| Formula | Space group | System | Functional | Remark | Result |
|---|---|---|---|---|---|
| amorphous Ni55Ba25Hf20 | - | - | ML-DFT-r2SCAN | a learned potential made the glass | energy of formation ΔE$_f$ -0.1 eV/atom |
| LaRh$_2$(110)/Na$_2$Te(111) contact | - | - | ML-r2SCAN+rVV10 with HSE06 band edges | this method failed a lab check | Schottky barrier to the conduction band 0.4 eV |
| monoclinic VUCsO$_6$(021) | P2$_1$/c | from the bulk band edges | ML-DFT-HSE06 | - | valence band maximum below the vacuum level 7.6 eV |
| tetragonal FeCo$_4$Si$_4$Ru | P4/mbm | - | ML-DFT-r2SCAN | - | formation enthalpy -0.4 eV/atom |
| amorphous Al$_2$O$_3$ with a crystalline Hf$_3$ZrC$_4$ overlayer | - | - | ML-DFT-r2SCAN | a learned potential made the glass; this method failed a lab check | Φ$_m$,eff 4.6 eV |
| amorphous Sc33Ge31La21Si15 oxynitride with 9% N | - | - | ML-DFT-r2SCAN | a learned potential made the glass | total dielectric constant (electronic + ionic) 15 |
| amorphous Si$_{19.5}$La$_{16.6}$O$_{63.9}$ | - | - | ML-DFT-r2SCAN | a learned potential made the glass | predicted band gap including tail states 4.6 eV |
| Cu alloyed with Li (T = 500 K) | - | - | ML-DFT-r2SCAN | - | segregation free energy at grain boundaries (ΔF$_{seg}$) -0.3 eV |
| NaSiCl5 | C2/c | - | ML-DFT-r2SCAN | - | hole effective mass 6 m0 |
| tetragonal distrontium stannate (Sr$_2$SnO$_4$) | I4/mmm | - | ML-DFT-r2SCAN | - | electronic dielectric constant 3.6 |
| hexagonal V$_4$N$_5$ | P$\bar{6}$m2 | - | ML-DFT-r2SCAN | - | compression modulus 339 GPa |
| interface of In$_{0.125}$Al$_{0.0625}$Ga$_{0.8125}$As$_{0.125}$Sb$_{0.875}$ with In$_{0.75}$Al$_{0.25}$As (substrate: GaSb(001)) | - | - | ML-HSE06+SOC | this method failed a lab check | conduction band lineup (In$_{0.75}$Al$_{0.25}$As measured from In$_{0.125}$Al$_{0.0625}$Ga$_{0.8125}$As$_{0.125}$Sb$_{0.875}$) -0.4 eV |
| orthorhombic Sn$_6$Fe$_{18}$CrC$_4$ | Pmmn | - | ML-DFT-r2SCAN | - | electrical resistivity at 300 K 84 μΩ-cm |
| amorphous Hf$_{16.7}$Ge$_{14}$Si$_{2.7}$O$_{66.7}$ | - | - | ML-r2SCAN with HSE06's shift | a learned potential made the glass; this method failed a lab check | predicted optical gap E$_{opt}$ from Tauc extrapolation 5.2 eV |
| monoclinic C$_{17}$H$_{14}$ClThO | P2$_1$ | - | ML-r2SCAN+rVV10 | - | predicted band gap 2.9 eV |
| MnCo2Ga4 | I41/acd | - | ML-DFT-r2SCAN | - | modulus of rigidity 67 GPa |
| tetragonal Sr$_3$BSb$_3$ | P4/mmm | - | ML-DFT-r2SCAN | without LO-TO splitting | ω$_{max}$(Γ) 838 cm⁻¹ |
| triclinic SrCs$_7$As$_7$S$_{15}$ | P1 | - | ML-r2SCAN+rVV10 | - | compression modulus 15 GPa |
| tetragonal Si$_2$Co$_2$In(110) | P4/mbm | - | ML-DFT-r2SCAN | - | surface energy 1.3 J/m^2 |
| BaUON2 | Pna21 | - | ML-rev-vdW-DF2 | - | formation enthalpy -2.0 eV/atom |
| monoclinic ZrK$_{16}$Si$_7$Se$_8$O$_{16}$ | Cm | - | ML-DFT-HSE06 | - | predicted band gap 3.9 eV |
| Re(0001)/trigonal SiO$_2$(10$\bar{1}$0) contact | - | - | ML-r2SCAN+rVV10 with HSE06 band edges | this method failed a lab check | Schottky barrier to the conduction band 3.5 eV |
| hexagonal NbN(10$\bar{1}$0)/AlAs(100) contact | - | - | ML-r2SCAN+rVV10 with HSE06 band edges | this method failed a lab check | Schottky barrier to the conduction band 1.4 eV |
| orthorhombic Sc$_6$Ge$_5$ | Ibam | - | ML-r2SCAN, quasi-harmonic to first order | - | r2SCAN-calculated average linear thermal expansivity at T = 300 K 12 ×10⁻⁶ K⁻¹ |